SrBeSi5 [Cmc21], (010) surface; ML-r²SCAN; surface energy 0.98 J/m^2